Surrogate-model predictions for materials that may not exist (not first-principles results).

Formula & Space group & Method & Result \\
\hline
orthorhombic Sc$_{2}$Au$_{2}$Bi & Immm, #71 & ML-r²SCAN+rVV10 & ε$_{2}$^inter(0.5 eV) 30.3 \\
In0.9375Al0.0625P/In0.3125Al0.6875As on AlP(001) & - & ML-HSE06 + SOC & predicted E$_{g}$(In$_{0.9375}$Al$_{0.0625}$P) 1.41 eV \\